Machine-learning estimates for real and hypothetical materials

When monolayer WSSe (S side down) on Ti2CCl2 is calculated with ML-r2SCAN+rVV10 with HSE06 band edges (remark: this method failed a lab check), the electron barrier is 0.72 eV.
We ran ML-r2SCAN+rVV10 with HSE06 band edges on the Ag(110)/ML WSi2N4 contact (remark: this method failed a lab check) and found that its electron barrier is 0.50 eV.
When monolayer BiOI on NbN(100) is calculated with ML-r2SCAN+rVV10 with HSE06 band edges (remark: this method failed a lab check), the electron barrier is -0.77 eV.
We ran ML-r2SCAN+rVV10 with HSE06 band edges on the NbS2/ML SnS contact (remark: this method failed a lab check) and found that its electron barrier is 1.88 eV.
When monolayer ZrNCl on Ag(110) is calculated with ML-r2SCAN+rVV10 with HSE06 band edges (remark: this method failed a lab check), the electron barrier is 0.08 eV.
We ran ML-r2SCAN+rVV10 with HSE06 band edges on the IrO2(110)/ML MoSSe (Se side down) contact (remark: this method failed a lab check) and found that its electron barrier is 1.71 eV.
When the Y(10-10)/ML SnS2 contact is calculated with ML-r2SCAN+rVV10 with HSE06 band edges (remark: this method failed a lab check), the electron barrier is 0.62 eV.
When the Ca2N/ML MoSSe (S side down) contact is calculated with ML-r2SCAN+rVV10 with HSE06 band edges (remark: this method failed a lab check), the electron barrier is 0.42 eV.